Estimated by a model fitted to DFT

[ML-estimated r2SCAN+rVV10] SiTe2(01-11) (P-3m1) on FeS2(100) (Pa-3) (remark: this method failed a lab check: work of separation): work per unit area to separate the interface into two free surfaces = 0.88 J/m^2
[ML-estimated r2SCAN+rVV10] I4/mcm Ta2Si(101) on Fm-3m TiN(100): work per unit area to separate the interface into two free surfaces = 2.84 J/m^2
[ML-estimated r2SCAN+rVV10] Pna21 ZnSiN2(010) on F-43m BAs(110): work per unit area to separate the interface into two free surfaces = 1.94 J/m^2
[ML-estimated r2SCAN+rVV10] Ta2C(10-10) (P-3m1) on LuRh2(110) (Fd-3m): work per unit area to separate the interface into two free surfaces = 5.15 J/m^2